Machine-learning estimates for known or invented materials

[ML-RPBE] RaLaHf8C3N7 (space group P2/m), (100) surface: adsorption energy of O by RPBE = -0.56 eV